Y4CuFe [F-43m] is characterized by an ML-estimated a-axis lattice constant of 9.6 angstroms.
Na0.03Li0.97FeP2O7 is characterized by an ML-estimated fundamental band gap of 2.8 eV.
RbCd4P3 is characterized by an ML-estimated elastic constant c11 of 79 gigapascals.
K2VCoS4 is characterized by an ML-estimated fundamental band gap of 1.1 eV.
Cs3Sb2Br8.9Pt0.1 is characterized by an ML-estimated bulk modulus of 14.4 GPa.
cubic YbBrPb [F-43m] is characterized by an ML-estimated a-axis lattice constant of 8.1 angstroms.
Cu3NbS2.3Se1.7 is characterized by an ML-estimated heat conductivity of 3.8 W m⁻¹ K⁻¹.
K2V2CoPbO8 is characterized by an ML-estimated volume per atom of 14.4 Å³.
HfSnZn2 is characterized by an ML-estimated indentation hardness of 2.97 gigapascals.
Ru0.9Ni0.1S1.96 is characterized by an ML-estimated heat conductivity of 14 W m⁻¹ K⁻¹.
NaBi2 is characterized by an ML-estimated heat conductivity of 21 W m⁻¹ K⁻¹.
Sb7Re3 is characterized by an ML-estimated shear modulus of 68 GPa.